Surrogate-model predictions

surrogate r²SCAN+rVV10 predicts that Fdd2 Y3Ge5(011) on Ibam SiS2(110) (remark: this method failed a lab check: work of separation) has a work of separation (WoS) of 0.46 J/m2.
surrogate r²SCAN+rVV10 predicts that P63/mmc Nb2GaC(0001) on Pm-3m ScAl3(110) has a work of separation (WoS) of 3.5 J/m2.
surrogate r²SCAN+rVV10 predicts that the Fe (100) (Im-3m)/LiBr (110) (Fm-3m) interface (remark: this method failed a lab check: work of separation) has a work of separation (WoS) of 0.55 J/m2.
surrogate r²SCAN+rVV10 gives the TbAsO$_{4}$ (110) (I4$_{1}$/amd)/GaN (100) (F-43m) interface a work of separation (WoS) of 2.08 J/m2.
surrogate r²SCAN+rVV10 predicts that the GdSb (100) (Fm-3m)/Ni (111) (Fm-3m) interface has a work of separation (WoS) of 2.59 J/m2.
surrogate r²SCAN+rVV10 gives the YSe (100) (Fm-3m)/MnAs (10-10) (P6$_{3}$/mmc) interface a work of separation (WoS) of 1.2 J/m2.
surrogate r²SCAN+rVV10 predicts that the Cu$_{2}$ZnSnSe$_{4}$ (100) (I-4)/BiVO$_{4}$ (010) (C2/c) interface has a work of separation (WoS) of 0.33 J/m2.
surrogate r²SCAN+rVV10 predicts that the HoTl (100) (Pm-3m)/NbO (100) (Pm-3m) interface has a work of separation (WoS) of 3.15 J/m2.
surrogate r²SCAN+rVV10 predicts that P4132 Ta3Al2C(100) on Fm-3m Rb2O(110) (remark: this method failed a lab check: work of separation) has a work of separation (WoS) of 1.85 J/m2.
surrogate r²SCAN+rVV10 gives the Tc (0001) (P6$_{3}$/mmc)/Ta$_{2}$B (211) (I4/mcm) interface a work of separation (WoS) of 5.47 J/m2.
surrogate r²SCAN+rVV10 predicts that the Ti$_{2}$InN (0001) (P6$_{3}$/mmc)/Zr$_{5}$Al$_{3}$C (0001) (P6$_{3}$/mcm) interface has a work of separation (WoS) of 3.89 J/m2.
surrogate r²SCAN+rVV10 gives the YbIn (110) (Pm-3m)/Ir$_{2}$P (100) (Fm-3m) interface a work of separation (WoS) of 3.72 J/m2.
surrogate r²SCAN+rVV10 predicts that the LaMg$_{3}$ (100) (Fm-3m)/Pr$_{2}$O$_{3}$ (01-11) (P-3m1) interface (remark: this method failed a lab check: work of separation) has a work of separation (WoS) of 1.15 J/m2.
surrogate r²SCAN+rVV10 gives the FeNi$_{3}$ (100) (Pm-3m)/Hf (10-10) (P6$_{3}$/mmc) interface a work of separation (WoS) of 4.82 J/m2.
surrogate r²SCAN+rVV10 gives the PtIn$_{2}$ (111) (Fm-3m)/FeSn (10-10) (P6/mmm) interface a work of separation (WoS) of 1.5 J/m2.
surrogate r²SCAN+rVV10 gives the ZrB$_{12}$ (110) (Fm-3m)/LiI (110) (Fm-3m) interface (remark: this method failed a lab check: work of separation) a work of separation (WoS) of 0.78 J/m2.
surrogate r²SCAN+rVV10 gives the Zr$_{5}$Si$_{3}$ (0001) (P6$_{3}$/mcm)/NiAl (111) (Pm-3m) interface a work of separation (WoS) of 3.7 J/m2.
surrogate r²SCAN+rVV10 predicts that the TiAlN$_{2}$ (001) (P4/mmm) [rock salt (100)]/As$_{2}$Se$_{3}$ (010) (P2$_{1}$/c) interface (remark: this method failed a lab check: work of separation) has a work of separation (WoS) of 1.05 J/m2.
surrogate r²SCAN+rVV10 predicts that the ZrW$_{2}$ (111) (Fd-3m)/GdAlO$_{3}$ (110) (Pnma) interface (remark: this method failed a lab check: work of separation) has a work of separation (WoS) of 2.49 J/m2.
surrogate r²SCAN+rVV10 predicts that the TiRu (100) (Pm-3m)/NiB (110) (Cmcm) interface has a work of separation (WoS) of 5.25 J/m2.
surrogate r²SCAN+rVV10 gives Cu$_{3}$Au (111)/B-terminated aluminium diboride-type AlB$_{2}$ (0001) (remark: this method has passed no lab check, and failed one on pairs that react) an interfacial cleavage energy of 2.77 J/m2.
surrogate r²SCAN+rVV10 predicts that the ZrPtGe (001) (Pnma)/Sr$_{2}$Ge (010) (Pnma) interface (remark: this method failed a lab check: work of separation) has a work of separation (WoS) of 2.21 J/m2.
surrogate r²SCAN+rVV10 predicts that the Ru (0001) (P6$_{3}$/mmc)/Ag$_{2}$BaGeS$_{4}$ (001) (I-42m) interface (remark: this method failed a lab check: work of separation) has a work of separation (WoS) of 1.99 J/m2.
surrogate r²SCAN+rVV10 predicts that the TbAs (100) (Fm-3m)/AlInAs$_{2}$ (100) (P-4m2) [zincblende (110)] interface (remark: this method failed a lab check: work of separation) has a work of separation (WoS) of 0.89 J/m2.
surrogate r²SCAN+rVV10 predicts that P6/mmm NbAu2(11-20) on P63/mmc LaSeF(10-10) (remark: this method failed a lab check: work of separation) has a work of separation (WoS) of 0.98 J/m2.
surrogate r²SCAN+rVV10 predicts that R-3m PtTe(0001) on Fm-3m Ni(111) has a work of separation (WoS) of 2.06 J/m2.
surrogate r²SCAN+rVV10 gives the PdTe (10-10) (P6$_{3}$/mmc)/YGe (111) (Cmcm) interface a work of separation (WoS) of 1.55 J/m2.
surrogate r²SCAN+rVV10 gives the C (0001) (P6$_{3}$/mmc)/CdSe (100) (F-43m) interface (remark: this method failed a lab check: work of separation) a work of separation (WoS) of 0.28 J/m2.
surrogate r²SCAN+rVV10 gives the NiSi (001) (Pnma)/NbAs (103) (I4$_{1}$md) interface a work of separation (WoS) of 2.47 J/m2.
surrogate r²SCAN+rVV10 predicts that K(110) on PdSi(111) (MnP structure) (remark: this method has passed no lab check, and failed one on pairs that react) has an interfacial cleavage energy of 1.26 J/m2.
surrogate r²SCAN+rVV10 gives Fm-3m LaH2(111) on Fm-3m YSe(100) a work of separation (WoS) of 0.91 J/m2.
surrogate r²SCAN+rVV10 predicts that the TiSe$_{2}$ (0001) (P-3m1)/MgO$_{2}$H$_{2}$ (0001) (P-3m1) interface (remark: this method failed a lab check: work of separation) has a work of separation (WoS) of 0.3 J/m2.